{"compound": "56SiO₂·44BaO glass", "method": "ML-r²SCAN+rVV10", "remark": "a learned potential made the glass", "material density [g/cm³]": 4.0}
{"compound": "amorphous Nb48Bi25Ba17Ca10 oxynitride with 18% N", "method": "ML-r²SCAN+rVV10", "remark": "a learned potential made the glass", "material density [g/cm³]": 5.7}
{"compound": "amorphous In37Si37Nb26 oxide", "method": "ML-r²SCAN+rVV10", "remark": "a learned potential made the glass", "material density [g/cm³]": 4.5}
{"compound": "54SiO₂·30HfO₂·16TiO₂ glass", "method": "ML-r²SCAN+rVV10", "remark": "a learned potential made the glass", "material density [g/cm³]": 4.4}